ML-DFT-r2SCAN predicts that K3Sc3Be3HgSe10 [P21/c] has a hole mass of 0.88 m_e.

ML-HSE06 on a learned potential's paths gives P vacancy hopping in Cs₃BiP₂O₈ [P3̄m1, no. 164] (ion charge: 2, path: the easiest) a migration barrier of 1.96 eV.

ML-r²SCAN+rVV10 with HSE06 band edges gives P-3m1 CaCd2Sb2(10-11) on P63/mmc Li3P(10-11) a valence offset (film less substrate) of 0.84 eV.

ML-DFT-r2SCAN gives BaNb₂O₁₁Sb₂ [R3̄c, no. 167] a hole mass of 3.5 m_e.

ML-DFT-HSE06 predicts that ThNa₂S₃ [P2₁/m, no. 11] has an estimated band gap of 3.53 eV.

ML-DFT-r2SCAN predicts that Ba6Sr3Zr2Cu12Te4 [C2/m] has a bulk modulus of 37.0 GPa.

ML-DFT-r2SCAN predicts that a-ZrO₂ with a TaSi₃ overlayer, with 2 interfacial O atoms per nm² (remark: a learned potential made the glass; this method failed a lab check) has an effective work function of 3.99 eV.

ML-DFT-r2SCAN predicts that the H-terminated diamond(001)/EuSi₂ interface has an interface energy of 1.18 J/m².

ML-HSE06+SOC gives the InₓGa₁₋ₓAs (x = 0.375)/In₀.₆₈₇₅Ga₀.₃₁₂₅As₀.₅P₀.₅ heterojunction, pseudomorphic on GaP₀.₇₅Sb₀.₂₅(001) (remark: this method failed a lab check) a hole barrier from the first layer into the second of 0.20 eV.

ML-DFT-r2SCAN predicts that the a-SiO₂/a-HfO₂ interface with Tb–Ti oxide interlayer (cation ratio 75:25) (remark: a learned potential made the glass; this method failed a lab check; the HfO2 is largely crystalline) has a threshold shift of -0.299 V.

ML-RPBE gives the (104) surface of TiRhIn5 [P4/mmm] an adsorption energy of H by RPBE of -0.17 eV.

ML-DFT-r2SCAN gives the (0001) face of Mn₄BiLu₃S₆O₂ [R3̄m, no. 166] a surface energy of 0.35 J/m².

ML-DFT-r2SCAN predicts that AuPtMn₂ [I4̄, no. 82] has an estimated band gap of 0.00 eV.

ML-DFT-r2SCAN predicts that CaU3Ta8P6C6 [C2/m] has a bulk modulus of 169 GPa.

ML-DFT-r2SCAN predicts that amorphous Ge60Te30Se10 (remark: a learned potential made the glass) has a static dielectric constant of 27.2.

ML-r²SCAN+rVV10 predicts that Zr₂N₂Te [I4/mmm, no. 139] has a bulk modulus of 118 GPa.

ML-DFT-r2SCAN gives cobalt-hafnium-iron-boron metallic glass (40 at.% Co, 21 at.% Hf, 20 at.% Fe and 19 at.% B) (remark: a learned potential made the glass) a density of 10.26 g/cm³.

ML-vdW-DF3-opt2 predicts that Ag₄Cr₂Te₃ [P4/n, no. 85] has an estimated band gap of 0.00 eV.

ML-DFT-r2SCAN predicts that AlPdSc [Pbcm, no. 57] has a resistivity at 300 K of 39.0 μΩ cm.

ML-DFT-r2SCAN gives Ir₃Co₂Ti₂Ta₆Mg₅ [P4mm, no. 99] a formation energy of -0.30 eV per atom.

ML-DFT-r2SCAN predicts that the (01-12) surface of Hf11ReB24 [R-3m] has a work function of 4.08 eV.

ML-DFT-r2SCAN predicts that PtVTe4 [C2/m] has a formation energy of -0.39 eV per atom.

ML-r²SCAN+rVV10 gives amorphous B65C29N6 at 2.503 g/cm³ (remark: a learned potential made the glass) a Young's modulus of 353 GPa.

ML-DFT-r2SCAN predicts that the (110) face of HgGd₂ [I4/mmm, no. 139] has a work function of 3.30 eV.